Estimates, from a fitted model

# ML-estimated energy gap [electron-volts]; ML-estimated shear modulus [GPa]; ML-estimated T_m [K]; ML-estimated volume per atom [Å³ per atom]; ML-estimated enthalpy of formation [eV/atom]
Na₂Ga₂SiSe₆, 2.90 12.4 923 25.9 -0.93
W0.8Hf0.2Se2, 1.02 33.3 1620 20.8 -0.70
CuTiO₃, 2.52 51 1680 10.98 -2.30
BaSbO₂Br, 3.49 19.0 1211 22.1 -2.21
LiAs₃PbSe₆, 1.26 14.4 738 24.9 -0.35
Ca₃In₀.₉₂Ga₀.₀₈As₃, 1.16 29.0 1594 25.6 -1.07
Cd₁.₉₂Ca₀.₀₈GeO₄, 3.32 31.6 1555 13.58 -1.69
NaAlS₂, 4.34 15.2 1269 22.0 -1.47